These calculated values have been blurred a little, so none is exact

| Formula | Space group | Case | Method | Remark | Result |
|---|---|---|---|---|---|
| ZrO2 | P21/c | O-site F with an adjacent O vacancy carrying total charge +3, monoclinic | approximate r2SCAN | The guest and the vacancy have formal charges of one sign, so they may repel, and be kept together only by the definition | hopping barrier for long-range diffusion (within the (1 0 0) plane) 1.11 eV |
| bulk hexagonal BN | - | S_N bound to a nearest-neighbour N vacancy in charge state +2 | approximate HSE06 | The guest and the vacancy have formal charges of one sign, so they may repel, and be kept together only by the definition; At the highest saddle the closed shell isn't the lowest electronic state | long-range migration barrier (in all three dimensions) 5.34 eV |
| Sc2O3 | - | Ru(i) in charge state +2, bixbyite | approximate r2SCAN | At the highest saddle the closed shell isn't the lowest electronic state; If the spin changes on the way, to 2 unpaired electrons, the barrier in r2SCAN could be as low as 3.01 eV; If the spin changes on the way, to 2 unpaired electrons, the barrier in HSE06 could be as low as 3.08 eV | migration barrier (in all three dimensions) 3.39 eV |